Calculated results with some random noise added

crystal & symmetry & system & theory & remark & result \\
\hline
alumina (Al$_2$O$_3$) & R-3c & interstitial vanadium diffusion, corundum, 2+ charge state, unpaired electrons: 3 & approximate DFT (r2SCAN) & - & energy barrier for migration along [0 0 1] 3.52 eV \\
ferroelectric orthorhombic hafnium oxide & - & complex formed by a N-for-O substitution and a Sc-for-Hf substitution & approximate hybrid DFT (HSE06) & - & E$_b$ for N$_\text{O}$[−1] + Sc$_\text{Hf}$[−1] -> (N$_\text{O}$–Sc$_\text{Hf}$)[−2] (energy released on pairing) -0.73 eV \\
4H-silicon carbide & - & complex formed by an Al-for-Si substitution and a Mg-for-Si substitution & approximate hybrid DFT (HSE06) & - & (0/−1) CTL above the VBM 0.67 eV \\
WS2 & P63/mmc & In migration by the interstitial mechanism, bulk 2H, charge +1 & approximate hybrid DFT (HSE06) & r2SCAN's barrier changed by -0.28 eV from the smaller supercell to the larger, so it may not be converged in the cell's size & migration barrier in the (0 0 1) plane 1.36 eV \\